# Learned estimates of DFT results for real and hypothetical materials (not first-principles results)

We ran ML-DFT (r2SCAN) on CaTaSbO$_6$ in P-31c and found that its vibrational Helmholtz free energy at 1000 K is -210 meV per atom.
We ran ML-DFT (r2SCAN) on CdAs$_4$ in P-1 (T = 300 K) and found that its lattice thermal conductivity at a crystallite size of 100 nm is 1.0 W m-1 K-1.